{"formula": "tetragonal Sc15Mn7NbFe7O45", "sg": "P-4m2", "xc": "ML-DFT-HSE06", "electronic permittivity": 4.7}
{"formula": "tetragonal Zn4BeS5", "sg": "I-4m2", "xc": "ML-DFT-r2SCAN", "electronic permittivity by r2SCAN": 5.4}
{"formula": "orthorhombic Ba2La2O5", "sg": "Ima2", "xc": "ML-DFT-HSE06", "electronic permittivity": 3.6}
{"formula": "Gd3YO6", "sg": "Cmc21", "xc": "ML-DFT-HSE06", "electronic permittivity": 3.9}
{"formula": "hexagonal Ca5(VO4)3Br", "sg": "P6_3/m", "xc": "ML-DFT-r2SCAN", "electronic permittivity": 3.5}
{"formula": "monoclinic Zr2TiO6", "sg": "Pc", "xc": "ML-DFT-HSE06", "electronic permittivity": 4.9}
{"formula": "monoclinic K2Nb3F9", "sg": "C2/m", "xc": "ML-DFT-r2SCAN", "electronic permittivity by r2SCAN": 2.7}
{"formula": "monoclinic Cs2Rb2SrU3O12", "sg": "C2", "xc": "ML-DFT-HSE06", "electronic permittivity": 3.5}
{"formula": "triclinic Sn2GeO4", "sg": "P-1", "xc": "ML-r2SCAN and r2SCAN+rVV10", "electronic permittivity": 5.1}
{"formula": "rhombohedral cadmium phosphorus triselenide", "sg": "R-3", "xc": "ML-r2SCAN and r2SCAN+rVV10", "electronic permittivity": 7.2}
{"formula": "orthorhombic Na2FeO2(OH)", "sg": "C222", "xc": "ML-DFT-r2SCAN", "electronic permittivity": 3.3}
{"formula": "Zn3CdGa6Te4S9", "sg": "P21/c", "xc": "ML-r2SCAN and r2SCAN+rVV10", "electronic permittivity": 6.4}
{"formula": "SrBiSbS6", "sg": "P-31c", "xc": "ML-DFT-r2SCAN", "electronic permittivity": 6.9}
{"formula": "monoclinic PbGa2O4", "sg": "Cm", "xc": "ML-DFT-r2SCAN", "electronic permittivity by r2SCAN": 4.1}
{"formula": "monoclinic Ba2GdBr7", "sg": "P2_1/c", "xc": "ML-DFT-HSE06", "electronic permittivity": 3.6}
{"formula": "orthorhombic potassium tetraselenotungstate", "sg": "Pnma", "xc": "ML-r2SCAN and r2SCAN+rVV10", "electronic permittivity": 5.2}
{"formula": "monoclinic MgSc2Se3S", "sg": "C2/m", "xc": "ML-DFT-HSE06", "electronic permittivity": 6.7}
{"formula": "monoclinic K8NaAg7Fe8Cl40", "sg": "C2", "xc": "ML-DFT-r2SCAN", "electronic permittivity by r2SCAN": 3.5}
{"formula": "orthorhombic CdZn2O3", "sg": "Imm2", "xc": "ML-DFT-HSE06", "electronic permittivity": 4.3}
{"formula": "hexagonal cesium metavanadate", "sg": "P6_3/mmc", "xc": "ML-DFT-HSE06", "electronic permittivity": 3.5}
{"formula": "rhombohedral Ta6InCoN12", "sg": "R3", "xc": "ML-r2SCANh", "electronic permittivity": 11}
{"formula": "triclinic RaV2O2F8", "sg": "P-1", "xc": "ML-r2SCAN and r2SCAN+rVV10", "electronic permittivity": 2.7}
{"formula": "monoclinic MgHf(SbO4)2", "sg": "C2/m", "xc": "ML-DFT-r2SCAN", "electronic permittivity by r2SCAN": 3.9}
{"formula": "monoclinic RbCu2AuS2", "sg": "C2/m", "xc": "ML-DFT-HSE06", "electronic permittivity": 4.8}
{"formula": "orthorhombic Rb2ZnO3", "sg": "Cmce", "xc": "ML-DFT-HSE06", "electronic permittivity": 2.8}
{"formula": "monoclinic Cd4GeSe6", "sg": "Cc", "xc": "ML-DFT-r2SCAN", "electronic permittivity by r2SCAN": 6.8}
{"formula": "hexagonal CaTaCu3Se3S2", "sg": "P6_3mc", "xc": "ML-DFT-r2SCAN", "electronic permittivity by r2SCAN": 6.0}
{"formula": "CsAuH4", "sg": "I4/mcm", "xc": "ML-DFT-r2SCAN", "electronic permittivity": 2.8}
{"formula": "monoclinic caesium molybdate", "sg": "C2/m", "xc": "ML-DFT-HSE06", "electronic permittivity": 2.7}
{"formula": "monoclinic SrBiTiTaO4N2", "sg": "P2_1", "xc": "ML-DFT-HSE06", "electronic permittivity": 6.1}
{"formula": "TmNiBi", "sg": "F-43m", "xc": "ML-DFT-r2SCAN", "electronic permittivity": 20}
{"formula": "monoclinic dibarium trisilicate", "sg": "P2_1/c", "xc": "ML-DFT-r2SCAN", "electronic permittivity by r2SCAN": 2.7}